Surrogate-model predictions (not calculations):

GaN(0001) contacted by Co | ML-DFT-r2SCAN | interface energy: 2.78 J/m²
Zn₂In₂HgTe₆ in Cm, at 300 K | ML-r2SCAN+rVV10 | isotopically pure lattice thermal conductivity: 1.40 W/(m K)
Ba2Y2S5 in Pmc21 | ML-HSEsol (remark: without LO-TO splitting) | highest zone-center phonon frequency: 340 cm-1
C₂H₈NO₂P in P2₁/c | ML-r2SCAN+rVV10 | mean electron effective mass: 0.85 m_e
Na4Tc2SnPb in P4/nmm | ML-DFT-r2SCAN | plasma frequency: 2.74 eV
YCu₂Si₂ in I4/mmm, Cu–Si antisite pair, charge: 0 | ML-DFT-r2SCAN | energy to exchange two nearby atoms: 1.59 eV
β-Al0.5In0.25Ga1.25O3/β-Al1.5In0.25Ga0.25O3 on β-Al0.75Ga1.25O3(001) | an ML model of a dielectric-dependent hybrid+SOC (remark: this method failed a lab check) | electron barrier from the first layer into the second: 0.71 eV
W₃Sn gate on ZrO₂, with 2 O/nm² at the interface | ML-DFT-r2SCAN (remark: a learned potential made the glass; this method failed a lab check) | effective work function: 4.32 eV
MoIr3 on GaN(10-10) | ML-DFT-r2SCAN | interface energy: 2.44 J/m²
Sr₂CeIn₃Pd₃Rh in P6₃/mmc | ML-DFT-r2SCAN | estimated band gap: 0.00 eV
Fe(110)/Sn-terminated SrSnO₃(010) | ML-r2SCAN+rVV10 with HSE06 band edges | electron barrier: 0.58 eV
Pnma Ni₂Si(100)/Pnma Sr₂Sn(100) junction | ML-r2SCAN+rVV10 (remark: this method failed a lab check) | work of separation: 2.09 J/m²
GaN(0001̄) contacted by YSb | ML-r2SCAN with HSE06 band edges (remark: this method failed a lab check) | electron barrier: 0.49 eV
P4₁2₁2 MgAs₄(100)/P3̄m1 TiS₂(0001) junction | ML-r2SCAN+rVV10 (remark: this method failed a lab check) | work of separation: 0.40 J/m²
CaYPdAuAs₂ in Pmma | ML-DFT-r2SCAN | formation energy: -1.12 eV/atom
Sr₅PdNb₃₆O₉₆ in Pm | ML-DFT-r2SCAN | hole mass: 14.4 m_e
beta-CaB₄O₇, substitutional carbon on the oxygen site, in the growth that favours it most | ML-r2SCAN with HSE06 band edges (remark: further charges may be stable) | formation energy with Fermi level in mid gap: 2.44 eV
P6₃/mmc Be(101̄0)/Fm3̄m BaSe(100) interface | ML-r2SCAN+rVV10 with HSE06 band edges (remark: this method failed a lab check) | electron barrier: 0.70 eV
CdS/In₀.₆₂₅Al₀.₂₅Ga₀.₁₂₅As₀.₈₁₂₅P₀.₁₈₇₅ heterojunction on Hg₀.₃₁₂₅Mg₀.₆₈₇₅S(110) | ML-HSE06+SOC (remark: this method failed a lab check) | electron barrier from the first layer into the second: 0.42 eV
(110) Sb₂IrPdRu₈ surface in P4mm | ML-RPBE | adsorption energy of COOH by RPBE: -0.89 eV
Pm-3m MgAu(110) on P21/c SrBiO3(010) | ML-r2SCAN+rVV10 with HSE06 band edges (remark: this method failed a lab check) | electron barrier: -0.01 eV
(101̄16) V₁₀Si₃O₁₆ surface in R3̄m | ML-DFT-r2SCAN | surface energy: 1.73 J/m2
TlMn₂In₂O₇ in C2/m | ML-r2SCAN+U+rVV10 | mean electron effective mass: 0.92 m_e
Cd₃(AsO₄)₂ in P2₁/c, substitutional silver on the cadmium site | ML-DFT-HSE06 (remark: further charges may be stable) | transition level above valence band (+1/0): 0.42 eV
(010) Sr₅In₁₀Ga₅Ni₁₂ surface in Pmm2 | an ML model of the study of adsorption in HSE06 (starting from r2SCAN's structures) | adsorption energy of O by HSE06: -0.63 eV
CsOCN in Ima2, O vacancy | ML-r2SCAN with HSE06 band edges (remark: further charges may be stable) | transition level above valence band (+1/0): 2.04 eV
Fm3̄m Na₂Te(111) on a R3c BiAlO₃(112̄0) substrate | ML-r2SCAN+rVV10 with HSE06 band edges | valence offset (film less substrate): 1.85 eV
amorphous Si₀.₇C₀.₃:H (10 at.% H, 2.354 g/cm3) | ML-r2SCAN+rVV10 (remark: a learned potential made the glass) | formation energy: 0.21 eV/atom
CaZnS2 in P3m1, N on S's site | ML-r2SCAN+rVV10 with HSE06 band edges (remark: further charges may be stable) | transition level above valence band (0/-1): 0.69 eV
amorphous SiO₂/HfO₂ gate stack with 75% Cs–25% La oxide dipole layer | ML-DFT-r2SCAN (remark: a learned potential made the glass; this method failed a lab check; the HfO2 is largely crystalline) | threshold shift: -1.866 V
MgCN2 in R-3m, Si on N's site | ML-DFT-HSE06 (remark: further charges may be stable) | transition level above valence band (0/-1): 3.10 eV
KSbSe₂ in P1̄, neutral selenium vacancy, Se-rich | ML-r2SCAN+rVV10 | formation energy: 1.53 eV